Estimates for ideal, clean interfaces

We ran ML-r2SCAN+rVV10 on CaTi<sub>2</sub>O<sub>4</sub>(010)/LaSe(100) and found that its ideal work of separation is 1.28 J m⁻². We ran ML-r2SCAN+rVV10 on cubic ZnS(110)/FeAs<sub>2</sub>(010) and found that its ideal work of separation is 1.1 J m⁻².